The following values are all machine-learning estimates of the named functional's results, rather than calculations or measurements. Some random noise has been added.

Checked the estimated hybrid DFT (HSE06) pair binding energy for neutral defects (isolated defects minus complex) for Hf(i)–Au(i) in ferroelectric orthorhombic HfO2 and got 3.04 eV.
Estimated hybrid DFT (HSE06) binding energy (positive if they attract) (between neutral defects) for a Co dopant on a Ge site paired with Ag in an interstitial position in tetragonal germania: 3.3 eV.
The estimated hybrid DFT (HSE06) data give the binding energy Eb (energy cost of separating the pair) for neutral pair from neutral constituents for the Hfᵢ-Taᵢ complex in 4H-silicon carbide as about 2.2 eV.
System: the nearest-neighbour pair of one S atom adsorbed on the sheet and Se occupying one S site in 1L-WS2; functional: estimated hybrid DFT (HSE06); neutral-pair binding energy (positive when the pair is more stable than its separate neutral parts): 0.63 eV.
For the binding energy (positive if they attract) (between neutral defects) for an interstitial Sc atom adjacent to substitutional Ba on the Hf site in HfO₂ (#29), the estimated hybrid DFT (HSE06) value is 6.02 eV.
With the estimated hybrid DFT (HSE06) functional, the Eb for neutral pair from neutral constituents (isolated defects minus complex) for Pt on Y's site next to Se on O's site in cubic Y2O3 (Ia-3) works out to 1.40 eV.
Method: estimated hybrid DFT (HSE06); property: binding energy (isolated defects minus complex) for neutral defects; structure: a N–O defect pair (N_Te–O_i) in zinc-blende ZnTe; value: 0.67 eV.
Result for In on Ca's site next to interstitial O in CaF2 (Fm-3m), estimated hybrid DFT (HSE06) level, binding energy (positive if they attract) (between neutral defects): 5.22 eV.
